{"compound": "amorphous P20Si8Te53S19", "method": "ML-r2SCAN+rVV10", "remark": "a learned potential made the glass", "formation energy [eV/atom]": -0.01}
{"compound": "Zr4Al6Zn3As2Pd", "space_group": "P2_1/m, monoclinic", "method": "ML-r²SCAN", "estimated band gap [eV]": 0.00}
{"compound": "a-Zr0.7Dy0.3O1.13N0.48–4H-SiC interface", "method": "ML-r2SCAN with hybrid band edges", "remark": "a learned potential made the glass; this method failed a lab check; 4f levels left out", "electron barrier [eV]": -0.26}
{"compound": "AlBiPtO5", "space_group": "Pnma, orthorhombic", "system": "lithium on the aluminum site", "method": "ML-HSE", "remark": "further charges may be stable", "transition level above valence band (0/-1) [eV]": 0.14}
{"compound": "Cu3Ru4Si", "space_group": "Pmmm, orthorhombic", "system": "Si_Cu + Cu_Si antisite pair, charge: 0", "method": "ML-r²SCAN", "energy to exchange two nearby atoms [eV]": 0.14}
{"compound": "stack with a mixed oxide of cesium (75%) and niobium (25%) between amorphous SiO2 and amorphous HfO2", "method": "ML-r²SCAN", "remark": "a learned potential made the glass; this method failed a lab check; the HfO2 is largely crystalline", "threshold shift [V]": -1.732}
{"compound": "SrMn2Zn3Sb6", "space_group": "Imm2, orthorhombic", "method": "ML-r²SCAN", "formation energy [eV/atom]": -0.25}
{"compound": "Fm-3m AgCl(110) on Im-3 IrP3(110), fit 2", "method": "ML-r2SCAN+rVV10", "remark": "this method failed a lab check", "work of separation [J/m²]": 1.37}
{"compound": "Na2ZnIn2S5", "space_group": "Cm, monoclinic", "system": "sodium monovacancy", "method": "ML-HSE", "remark": "further charges may be stable", "transition level above valence band (0/-1) [eV]": 0.46}
{"compound": "junction between In0.4375Ga0.5625As0.25P0.75 and AlSb on a (001) AlP0.3125Sb0.6875 substrate", "method": "ML-HSE06 + SOC", "remark": "this method failed a lab check", "electron barrier from the first layer into the second [eV]": 0.65}
{"compound": "monoclinic RhBi2", "system": "(100) surface", "method": "ML-r2SCAN+rVV10", "work function [eV]": 4.37}
{"compound": "amorphous 40SiO2–39HfO2–21PbO (mol%)", "method": "ML-r2SCAN+rVV10", "remark": "a learned potential made the glass", "density [g/cm³]": 6.35}
{"compound": "antifluorite Be2C(111) covered by fcc Pt(111)", "method": "ML-r2SCAN+rVV10 with HSE06 band edges", "remark": "this method failed a lab check", "electron barrier [eV]": 1.44}
{"compound": "La6Al4Zn2Co2NiPt2", "space_group": "Imm2", "method": "ML-r²SCAN", "plasma frequency [eV]": 2.34}
{"compound": "Zr2ReIr", "space_group": "P4/mmm, tetragonal", "system": "(201) surface", "method": "ML-r²SCAN", "surface energy [J/m2]": 2.53}
{"compound": "TaW6Mo5", "space_group": "Immm", "system": "(112) surface", "method": "ML-r²SCAN", "work function [eV]": 4.64}
{"compound": "cubic InP(100)/tetragonal Cu2HgGeS4(110)", "method": "ML-r2SCAN+rVV10 with HSE06 band edges", "valence offset (film less substrate) [eV]": 0.06}
{"compound": "Si6Sn2Se3S2O9", "space_group": "Cm, monoclinic", "system": "O_Se + Se_O antisite pair, charge: 0", "method": "ML-r2SCAN+rVV10", "energy to exchange two nearby atoms [eV]": 0.62}
{"compound": "Hf8C4ON3", "space_group": "R-3m, rhombohedral", "method": "ML-r²SCAN", "estimated band gap [eV]": 0.00}
{"compound": "AgDy3S5", "space_group": "C2/m, monoclinic", "system": "(010) surface, from the bulk band edges", "method": "ML-HSE", "remark": "4f levels left out", "ionization potential [eV]": 5.54}
{"compound": "Fe3Si", "space_group": "Fm-3m, cubic", "method": "ML-GGA-PBEsol", "resistivity at 300 K [μΩ cm]": 21.8}
{"compound": "A-type Nd2O3(0001) covered by hexagonal Zr(10-11)", "method": "ML-r2SCAN+rVV10 with HSE06 band edges", "remark": "this method failed a lab check; 4f levels left out", "electron barrier [eV]": 1.05}
{"compound": "BaCr(RuO4)2", "space_group": "P-1", "system": "Ba migration by the vacancy mechanism, charge: 2, path: the easiest", "method": "ML-HSE06 on a learned potential's paths", "migration barrier [eV]": 1.82}
{"compound": "BaSr2Sn6", "space_group": "P6/mmm, hexagonal", "method": "ML-r²SCAN", "estimated band gap [eV]": 0.00}
{"compound": "SiAs2", "space_group": "Pbam, orthorhombic", "system": "oxygen on the arsenic site", "method": "ML-r2SCAN+rVV10 with HSE06 band edges", "remark": "further charges may be stable", "transition level above valence band (+1/0) [eV]": 0.41}
{"compound": "MgGaAlON2", "space_group": "P-1", "method": "ML-r²SCAN", "shear modulus [GPa]": 93}
{"compound": "CaLa2S4", "space_group": "Pnma, orthorhombic", "system": "Ca_La + La_Ca antisite pair, charge: 0", "method": "ML-r²SCAN", "energy to exchange two nearby atoms [eV]": 0.46}
{"compound": "ScNiBi", "space_group": "F-43m, cubic", "method": "ML-r2SCAN+rVV10", "mean lattice thermal conductivity with one isotope of each element at 300 K by the Boltzmann equation in r2SCAN [W/(m K)]": 13.6}
{"compound": "LiBaBS3", "space_group": "Pnma", "system": "(100) surface, from the bulk band edges", "method": "ML-r²SCAN", "ionization potential [eV]": 5.20}
{"compound": "orthorhombic KAs(001) covered by delafossite PtCoO2(01-12)", "method": "ML-r2SCAN+rVV10 with HSE06 band edges", "remark": "this method failed a lab check", "electron barrier [eV]": 1.09}
{"compound": "junction between Ba0.5Sr0.5ZrO3 and Ba0.5Sr0.5Zr0.75Sn0.25O3 on a (001) Ba0.5Sr0.5HfO3 substrate", "method": "an ML model of a dielectric-dependent hybrid + SOC", "remark": "this method failed a lab check", "hole barrier from the first layer into the second [eV]": 0.07}
{"compound": "M'-GdTaO4(010)/rhombohedral Al2O3(0001)", "method": "ML-r2SCAN+rVV10 with HSE06 band edges", "remark": "4f levels left out", "valence offset (film less substrate) [eV]": -1.00}